Machine-learning estimates, not calculations

* hexagonal La2O3, complex of Al on the La site and C in place of one La atom: ML-estimated HSE06 binding energy (positive if they attract) (Al_La(+1) + C_La(+2) → Al_La–C_La(+3)) 0.57 eV
* molybdenite (MoS2) (space group P63/mmc), complex of an O_S substitution and a Cr_i interstitial: ML-HSE06 fixed-charge binding energy (q = +2) 0.11 eV
* SiGe, ordered as zinc blende (the real alloy is random), Sn-on-Ge substitution with one Na atom in an interstitial position as its nearest neighbour: ML-HSE06 binding energy (positive if they attract) (Fermi level at the conduction band's bottom) 0.11 eV
* InGaZnO4 (space group P2/m), In at a site normally held by O directly beside a single Al atom replacing Zn, an ordered alloy: estimated HSE06 binding energy with the Fermi level at the valence band's top -1.49 eV
* β-Ga2O3, Se at a site normally held by O and substitutional Zr on the Ga site side by side: ML-predicted HSE06 energy gain upon Se_O(0) + Zr_Ga(+1) → Se_O–Zr_Ga(+1) -0.38 eV
* α-Al2O3, Be occupying one Al site and Sn substituting for Al side by side: ML-HSE06 E_B (neutral) 5.53 eV
* 4H-SiC, Cl on C's site next to Zn on Si's site: ML-predicted HSE06 fixed-charge binding energy (q = +1) 3.84 eV
* Si-I, complex of In on the Si site and Re replacing a Si atom: ML-predicted HSE06 binding energy in the neutral charge state 1.83 eV
* cubic Sc2O3 (space group Ia-3), substitutional gallium on the scandium sublattice paired with a copper atom at an interstitial site: surrogate HSE06 fixed-charge binding energy for Ga_Sc(0) + Cu_i(-1) → Ga_Sc–Cu_i(-1) 1.02 eV
* zinc-blende ZnTe, one Cu atom in place of a host Zn atom paired with the W-on-Zn substitution at nearest-neighbour distance: ML-HSE06 complex binding energy for total charge -1 0.08 eV
* bulk 2H-WSe2, Li on W's site next to Ti on W's site: estimated HSE06 neutral complex dissociation energy 0.95 eV
* wurtzite BeO, Re on Be's site next to Sc on Be's site: ML-HSE06 binding energy (positive if they attract) (between neutral defects) 2.42 eV
* m-ZrO2, Al at a site normally held by Zr with a single Fe interstitial as its nearest neighbour: ML-predicted HSE06 binding energy for Al_Zr(-1) + Fe_i(-1) → Al_Zr–Fe_i(-2) 0.44 eV
* monoclinic HfO2, La on the Hf sublattice with the F interstitial as its nearest neighbour: ML-estimated HSE06 binding energy of the neutral pair 1.79 eV
* CuAu-type InGaAs2, extra, interstitial O atom beside a Ga vacancy, an ordered alloy: ML-predicted HSE06 binding energy (positive if they attract) (Fermi level at the conduction band's bottom) 0.49 eV
* wurtzite ZnO (space group P63mc), N interstitial as a nearest neighbour of one Mn atom in an interstitial position: ML-HSE06 reaction energy gain for Mn_i(+2) + N_i(0) → Mn_i–N_i(+2) 1.79 eV
* alpha-quartz SiO2 (space group P3221), nearest-neighbor pair of magnesium replacing a silicon atom and an I_O substitution: ML-estimated HSE06 binding energy (positive if they attract) (I_O(+1) + Mg_Si(0) → I_O–Mg_Si(+1)) 4.54 eV
* rutile TiO2 (space group P42/mnm), C-on-O substitution paired with the Si-on-Ti substitution at nearest-neighbour distance: estimated HSE06 Fermi-level-dependent binding energy at mid-gap 0.99 eV
* MgO (space group Fm-3m), 1NN complex of substitutional Hf on the Mg site with Lu on the Mg sublattice: ML-HSE06 complex binding energy, Hf_Mg(0) + Lu_Mg(0) + e⁻ → Hf_Mg–Lu_Mg(-1) 0.89 eV
* alpha-GaN, Mg on Ga's site next to a vacancy of Ga: estimated HSE06 binding energy (attraction positive) for Mg_Ga(-1) + v_Ga(-3) → Mg_Ga–v_Ga(-4) -1.33 eV
* β-Si3N4, complex of S on the N site and interstitial O: ML-predicted HSE06 binding energy (positive if they attract) (Fermi level at the valence band's top) 0.75 eV
* wurtzite AlN, Na_Al-V_Al pair: ML-HSE06 fixed-charge binding energy (q = -5) -1.98 eV
* fluorite CaF2, Si atom occupying a F site next to a Zr atom occupying a Ca site: ML-HSE06 binding energy evaluated at the conduction band's bottom 1.1 eV
* bixbyite In2O3, Sr on In's site next to a vacancy of O: ML-predicted HSE06 neutral complex dissociation energy 3.01 eV
* rutile GeO2 (space group P42/mnm), complex of carbon on the oxygen site and a nitrogen atom occupying an oxygen site: surrogate HSE06 charge-neutral pair binding energy 1.42 eV
* h-BN, Y substituting for B next to the Li-on-B substitution: ML-HSE06 binding energy (positive if they attract) (Fermi level at the valence band's top) 1.95 eV
* zinc-blende CdTe, first-neighbour pair formed by one Ca atom in place of a host Cd atom and one O atom in an interstitial position: ML-estimated HSE06 binding energy when E_F lies at the conduction band's bottom 0.32 eV
* zinc-blende AlAs, Ta on Al's site next to Zn on Al's site: ML-estimated HSE06 charge-conserving binding energy for Ta_Al(+1) + Zn_Al(-1) → Ta_Al–Zn_Al(0) 0.4 eV
* zinc-blende GaAs, nearest-neighbor pair of substitutional O on the As sublattice and Mo replacing a Ga atom: ML-estimated HSE06 binding energy (attraction positive) for Mo_Ga(0) + O_As(-1) → Mo_Ga–O_As(-1) 0.92 eV
* germanium, single Zn atom replacing Ge next to the As-on-Ge substitution: surrogate HSE06 energy released by the reaction As_Ge(+1) + Zn_Ge(-2) → As_Ge–Zn_Ge(-1) 0.87 eV
* Si2N2O (space group Cmc21), nearest-neighbor pair of a vacancy on the O site and Si in place of one N atom: ML-HSE06 binding energy (positive if they attract) (Si_N(+1) + v_O(+1) → Si_N–v_O(+2)) 0.84 eV
* hafnon, HfSiO4, complex of Si on the Hf sublattice and In substituting for Si at nearest-neighbour separation: surrogate HSE06 binding energy with the Fermi level at the valence band's top 0.94 eV